At the ML-HSE06 with spin–orbit coupling level, the MgS₀.₄₃₇₅Se₀.₅Te₀.₀₆₂₅/AlAs₀.₀₆₂₅Sb₀.₉₃₇₅ heterojunction, pseudomorphic on In₀.₅Al₀.₅As(001) shows a predicted first layer's gap of 3.33 eV.
According to ML-DFT (r2SCAN), monoclinic BiGaO₆SrTi (Pm) has an electronic polarisability of 17.6 Å³ per formula unit.